Machine-learning estimates, not calculations

{"compound": "4H-SiC", "space_group": "P63mc", "system": "As on C's site next to F on C's site", "method": "ML-estimated HSE06", "binding energy (positive if they attract) (As_C(+1) + F_C(-1) → As_C–F_C(0)) [eV]": 1.71}